Calculated results with some random noise added

At the approximate HSE06 level, mobile interstitial K [+1] in rutile GeO2 shows a migration barrier (along [0 0 1]) of 0.65 eV.
At the approximate HSE06 level, the N-on-O substitution adjacent to one F atom in place of a host O atom in monoclinic ZrO2 shows a binding energy (positive if they attract) (F_O(+1) + N_O(+2) → F_O–N_O(+3)) of -0.52 eV.